Surrogate-model predictions

With estimated DFT-HSE06, we obtain for a Mn atom occupying a Si lattice site next to a C atom occupying a Ge lattice site (Mn_{Si}–C_{Ge}) in zinc blende SiGe (space group F-43m) (chemically ordered alloy) (remark: shallow levels aren't counted) a transition level above valence band (0/-1) of 0.52 eV.
With estimated DFT-HSE06, we obtain for a Sn atom occupying a B lattice site next to an O atom occupying a N lattice site (Sn_{B}–O_{N}) in h-boron nitride (remark: shallow levels aren't counted) a transition level above valence band (+1/0) of 1.61 eV.
Calculations on a Te atom occupying a C lattice site next to a Cl atom occupying a C lattice site (Te_{C}–Cl_{C}) in 4H-silicon carbide with ML-predicted DFT-HSE06 (remark: shallow levels aren't counted) yield a transition level below conduction band (+2/+1) of 1.12 eV.
Calculations on Ca on Ga's site next to interstitial C in CuAu-I ordered InGaAs2 (space group P-4m2) (an ordered alloy) with ML-estimated DFT-HSE06 yield a binding energy (positive if they attract) (Fermi level at the conduction band's bottom) of 0.36 eV.
With ML-predicted DFT-r2SCAN, we obtain for Ge migration by the interstitial mechanism in Si2N2O (space group Cmc21) (orthorhombic, charge +4) a migration barrier of 1.21 eV.
With ML-estimated DFT-HSE06, we obtain for a Sc atom occupying a Ga lattice site next to a B atom occupying a Ga lattice site (Sc_{Ga}–B_{Ga}) in zinc blende gallium arsenide (space group F-43m) a binding energy (positive if they attract) (B_Ga(0) + Sc_Ga(0) → B_Ga–Sc_Ga(0)) of 0.06 eV.
Calculations on Ge on Ga's site next to W on Ga's site in β-Ga2O3 (space group C2/m) with ML-estimated DFT-HSE06 yield a binding energy (positive if they attract) (Fermi level at the host's own trapped hole's level) of -1 eV.
With surrogate DFT-HSE06, we obtain for a Co interstitial next to substitutional Te (Co_{i}–Te_{Si}) in diamond cubic silicon a binding energy (positive if they attract) (Te_Si(+2) + Co_i(+1) → Te_Si–Co_i(+3)) of -0.83 eV.